# Estimates from a network trained on simulations

Calculations on Ba2In6Pd(1 0 2) in Amm2, no. 38 with ML-DFT (r2SCAN) yield a surface energy of 0.60 J/m^2.
With ML-DFT (r2SCAN), we obtain for AsCdRb(0001) in P63/mmc, no. 194 a surface energy of 0.38 J/m^2.
With ML-DFT (r2SCAN), we obtain for GeRh2Sc2Sn9Sr(1 1 6) in I4mm, no. 107 a surface energy of 0.71 J/m^2.
With ML-DFT (r2SCAN), we obtain for Li3Ti(0 0 1) in I4/mmm, no. 139 a surface energy of 0.64 J/m^2.
With ML-r²SCAN+U, we obtain for NaO6SbSc2(1 0 0) in Pa-3, no. 205 a surface energy of 1.36 J/m^2.
Calculations on Cd2MgS5Zn2(1 1 0) in I-4m2, no. 119 with ML-DFT (r2SCAN) yield a surface energy of 0.52 J/m^2.
Calculations on Cs2O6OsW(0 0 1) in Pnma, no. 62 with ML-DFT (r2SCAN) yield a surface energy of 0.18 J/m^2.
With ML-DFT (r2SCAN), we obtain for Ir2Th2Ti(1 1 2) in Immm, no. 71 a surface energy of 1.41 J/m^2.
Calculations on CsCl-type MoTa(3 1 0) with ML-DFT (r2SCAN) yield a surface energy of 3.29 J/m^2.
Calculations on Bi6HfTe2(0001) in P-3m1, no. 164 with ML-DFT (r2SCAN) yield a surface energy of 0.08 J/m^2.
Calculations on CaCdCuF6(10-12) in P-6, no. 174 with ML-r²SCAN+rVV10 yield a surface energy of 0.76 J/m^2.
Calculations on BaF11Hf2(0 1 0) in Ibam, no. 72 with ML-DFT (r2SCAN) yield a surface energy of 0.35 J/m^2.
Calculations on Mn3Te8V(01-18) in R-3m, no. 166 with ML-r²SCAN+rVV10 yield a surface energy of 0.38 J/m^2.
With ML-DFT (r2SCAN), we obtain for Ca2CuErO6(0 1 0) in C2/m, no. 12 a surface energy of 1.18 J/m^2.
Calculations on FeGa2Zn3(1 0 3) in P4/mmm, no. 123 with ML-r²SCAN+rVV10 yield a surface energy of 1.05 J/m^2.
With ML-DFT (r2SCAN), we obtain for the (010) surface of Eu2Cu(SO4)2(IrO3)2 in P-1 a surface energy of 0.68 J/m^2.
With ML-r²SCAN+rVV10, we obtain for As2In4SeSn(1 0 2) in I-4, no. 82 a surface energy of 0.59 J/m^2.
Calculations on Ba2Ge5Rh3(1 0 1) in Ibam, no. 72 with ML-DFT (r2SCAN) yield a surface energy of 0.80 J/m^2.
Calculations on the (0001) surface of La2MgAl3 in R-3m with ML-DFT (r2SCAN) yield a surface energy of 1.13 J/m^2.
Calculations on BeH4KLi(0001) in P63, no. 173 with ML-DFT (r2SCAN) yield a surface energy of 0.26 J/m^2.
With ML-r²SCAN+rVV10, we obtain for the (01-1) surface of Ac7H12 in P-1 a surface energy of 0.77 J/m^2.
With ML-r²SCAN+D4, we obtain for AsAuC2Zr4(10-12) in P-6m2, no. 187 a surface energy of 1.86 J/m^2.
Calculations on AgGaMg2Se4(1 0 2) in I-42m, no. 121 with ML-DFT (r2SCAN) yield a surface energy of 0.48 J/m^2.
Calculations on the (111) surface of SrCa7Hf8O24 in I-4m2 with ML-DFT (r2SCAN) yield a surface energy of 1.44 J/m^2.
Calculations on BeSn(1 0 0) in P213, no. 198 with ML-DFT (r2SCAN) yield a surface energy of 0.48 J/m^2.
With ML-DFT (PBEsol), we obtain for Mg5Si3(1 1 0) in I4/mcm, no. 140 a surface energy of 0.78 J/m^2.
Calculations on CsO4Re(1 0 1) in I41/a, no. 88 with ML-DFT (r2SCAN) yield a surface energy of 0.17 J/m^2.
Calculations on Bi3Te4(0001) in P-3m1, no. 164 with ML-DFT (r2SCAN) yield a surface energy of 0.07 J/m^2.
With ML-DFT (r2SCAN), we obtain for Cl2Eu2O3Si(1 3 0) in I4/m, no. 87 a surface energy of 0.54 J/m^2.
Calculations on LaRhSn(11-21) in P-62m, no. 189 with ML-DFT (r2SCAN) yield a surface energy of 1.00 J/m^2.
With ML-DFT (r2SCAN), we obtain for Ni2TaZn(0 4 1) in Cmcm, no. 63 a surface energy of 2.24 J/m^2.
Calculations on KSc12Te15(30-31) in P-62m, no. 189 with ML-DFT (r2SCAN) yield a surface energy of 0.41 J/m^2.